# A fitted model's guesses (not calculations)

- Sc$_{8}$Hf$_{7}$LaCs$_{8}$B$_{4}$C$_{28}$ (Imma, no. 74): ML-HSE06 estimated band gap 0.00 eV
- Cs4LiBeCl10 (Cc): ML-HSE06 estimated band gap 1.09 eV
- La$_{4}$GeTe$_{2}$S (P2/m, no. 10): ML-HSE06 estimated band gap 0.00 eV
- Sn$_{2}$Se$_{2}$S (Immm, no. 71): ML-HSE06 estimated band gap 0.00 eV
- NbHfCS (P$\bar{6}$m2, no. 187): ML-HSE06 estimated band gap 0.00 eV
- AgGa$_{7}$Mn$_{2}$Ti$_{2}$Ca (R3m, no. 160): ML-HSE06 estimated band gap 0.00 eV
- HfAs$_{2}$Se$_{6}$ (R3, no. 146): ML-HSE06 estimated band gap 1.75 eV
- Hf$_{7}$ZrSb$_{2}$Mo$_{8}$N$_{14}$ (P6$_{3}$/mmc, no. 194): ML-HSE06 estimated band gap 0.00 eV
- CdTlF$_{3}$ (Pnma, no. 62): ML-HSE06 estimated band gap 4.61 eV
- BaDy2PdO5 (P4/mbm): ML-HSE06 (remark: 4f levels left out) estimated band gap 4.04 eV
- Pb3SeO6 (I41/a): ML-evGW0 estimated band gap 4.34 eV
- Ru$_{7}$ZnNa$_{7}$Fr$_{14}$F$_{44}$ (C2/m, no. 12): ML-HSE06 estimated band gap 1.88 eV
- SnRu$_{3}$Zr$_{2}$Ra$_{6}$O$_{18}$ (P$\bar{3}$m1, no. 164): ML-HSE06 estimated band gap 1.44 eV
- Cd2Cl2O7·2H2O (P-1): ML-HSE06 estimated band gap 6.07 eV
- MnMg$_{5}$Cl$_{12}$ (C2/m, no. 12): ML-HSE06 estimated band gap 5.59 eV
- PdCu$_{2}$MnHf$_{2}$Se$_{8}$ (P3m1, no. 156): ML-HSE06 estimated band gap 0.00 eV